Surrogate-model predictions

tetragonal ZrO₂, migration of the Cl_O–V_O pair, q = +3
functional: estimated DFT-r2SCAN
migration barrier: 1.37 eV

C (Fd3̄m), Cu-Mg pair (Cuᵢ–Mg_C)
functional: estimated DFT-HSE06
binding energy (neutral defects, energy cost of separating the pair): 4.75 eV

hexagonal GaN, Na-H pair (Naᵢ–Hᵢ)
functional: surrogate DFT-HSE06
binding energy (Hᵢ• + Naᵢ• → (Hᵢ-Naᵢ)••, energy cost of separating the pair): -0.22 eV

HfSiO₄ (I4₁/amd), La-Al pair (LaSi–AlSi)
functional: ML-estimated DFT-HSE06
remark: shallow levels aren't counted
(+/0) charge transition level above the VBM: 0.76 eV

zinc-blende SiGe (F4̄3m), vacancy-Lu pair (VSi–LuSi), an ordered alloy
functional: surrogate DFT-HSE06
binding energy (Lu_Si× + V_Si• → (Lu_Si-V_Si)•, energy cost of separating the pair): 1.07 eV

polar orthorhombic HfO₂ (Pca2₁), Cu-Sn pair (Cuᵢ–Sn_Hf)
functional: surrogate DFT-HSE06
binding energy (Sn_Hf× + Cuᵢ•• → (Sn_Hf-Cuᵢ)••, energy cost of separating the pair): 0.2 eV

wurtzite BeO, vacancy-Re pair (VO–ReBe)
functional: estimated DFT-HSE06
remark: shallow levels aren't counted
(−/2−) charge transition level above the VBM: 7.71 eV

α-quartz SiO₂ (P3₂21), Sn-Lu pair (SnSi–LuSi)
functional: ML-DFT-HSE06
binding energy (Lu_Si• + Sn_Si× → (Lu_Si-Sn_Si)•, energy cost of separating the pair): 0.45 eV

cubic In₂O₃, Ta-Si pair (TaIn–SiIn)
functional: ML-predicted DFT-HSE06
binding energy (Si_In• + Ta_In•• → (Si_In-Ta_In)•••, energy cost of separating the pair): -0.09 eV

3C-SiC (F-43m), C-vacancy-assisted migration of C-site Mn, q=-2
functional: estimated DFT-HSE06
migration barrier: 4.6 eV

A-La₂O₃, C-C pair (Cᵢ–C_O)
functional: estimated DFT-HSE06
binding energy (C_O′′ + Cᵢ′′ → (C_O-Cᵢ)′′′′, energy cost of separating the pair): 0.11 eV

zinc-blende ZnSe, Mn-Be pair (Mnᵢ–Beᵢ)
functional: estimated DFT-HSE06
remark: shallow levels aren't counted
(3+/2+) charge transition level above the VBM: 1.04 eV